ML-r2SCAN meta-GGA gives Bi-doped hcp-Co at 650 K a free energy of segregation to grain boundaries of -0.96 eV.

ML-HSE06+SOC gives InAs0.75P0.25/In0.375Al0.625Sb on GaSb(001) (remark: this method failed a lab check) an electron barrier from the first layer into the second of 1.27 eV.

ML-HSE06 hybrid DFT predicts that Zr-site Cr in lead zirconium titanium oxide (Pb5ZrTi4O15) (Cmm2) (remark: further charges may be stable) has a transition level above valence band (0/-1) of 0.87 eV.

ML-r²SCAN+U gives a PtSiO4(0001) slab (R-3m) (from the bulk band edges) an ionization energy of 8.44 eV.